Predictions of a model fitted to DFT for materials that may not exist.

glassy SiGaWZnO$_x$ (Si:Ga:W:Zn = 78:10:9:3) was studied in ML-r2SCAN+rVV10 (remark: a learned potential made the glass), where its formation energy equals -2.75 eV/atom.
Within ML-r2SCAN+rVV10, glassy Ta–Ge–Te–S (16 at.% Ta, 52 at.% Ge, 19 at.% Te and 13 at.% S) (remark: a learned potential made the glass) is found to have a formation energy of -0.10 eV/atom.
Within ML-r²SCAN, melt-quenched amorphous Co–Nb–B (70 at.% Co, 9 at.% Nb and 21 at.% B) (remark: a learned potential made the glass) is found to have a formation energy of -0.01 eV/atom.
glassy Hf–B–C (51 at.% Hf, 31 at.% B and 18 at.% C) was studied in ML-r²SCAN (remark: a learned potential made the glass), where its formation energy equals -0.51 eV/atom.
Within ML-r2SCAN+rVV10, glassy Ge-Y-P-O-N (cation ratio Ge:Y:P = 79:14:7, N/(N+O) = 0.34) (remark: a learned potential made the glass) is found to have a formation energy of -1.53 eV/atom.
Within ML-r2SCAN+rVV10, glassy Ge–Te–Se–S (40 at.% Ge, 21 at.% Te, 11 at.% Se and 28 at.% S) (remark: a learned potential made the glass) is found to have a formation energy of -0.12 eV/atom.
glassy Ti-Al-O-N (cation ratio Ti:Al = 84:16, N/(N+O) = 0.42) was studied in ML-r2SCAN+rVV10 (remark: a learned potential made the glass), where its formation energy equals -2.48 eV/atom.
Within ML-r2SCAN+rVV10, glassy HfZrSiO$_x$ (Hf:Zr:Si = 52:26:22) (remark: a learned potential made the glass) is found to have a formation energy of -3.53 eV/atom.